Machine-learning estimates for possibly hypothetical materials (not calculations):

BaAuGaSe3 (Pccn) by ML-r²SCAN -> incompressibility 30.5 GPa
ordered Zr0.5Ti2.5Sc2 (No. 123) by ML-r²SCAN -> shear modulus μ 39.2 GPa
Ca11Al14O32 (C2), Mg on Al's site by ML-r²SCAN with HSE06 band edges (remark: further charges may be stable) -> transition level ε(0/1−) measured from the VBM 1.87 eV
Fe(110) on HfGeO4(001) (scheelite structure) by ML-r²SCAN+rVV10 with HSE06 band edges -> n-type SBH 2.04 eV
Ir(111)–NaCl(001) (rock salt type) interface by ML-r²SCAN+rVV10 with HSE06 band edges -> n-type SBH 3.63 eV
ScCu deposited on AlN(10-10) by ML-r²SCAN with HSE06 band edges (remark: this method failed a lab check) -> n-type SBH 2.48 eV
Mg in Ni at 750 K by ML-r²SCAN -> Gibbs energy of GB segregation -0.55 eV
amorphous Te44Se33Ba23 by ML-r²SCAN+rVV10 (remark: a learned potential made the glass) -> formation energy relative to the pure elements -0.60 eV/atom
Ce6Cu2ZrO16 (Fddd) by ML-HSE -> predicted energy gap 2.89 eV
Al15Ge16SbO48 (No. 149) by ML-r²SCAN -> shear modulus μ 70 GPa
Mn6H8ClN3O5 (No. 2) by ML-HSE -> predicted energy gap 2.59 eV
barium indium nitride (Ba9In3N2) (No. 164) by ML-r²SCAN -> predicted energy gap 0.00 eV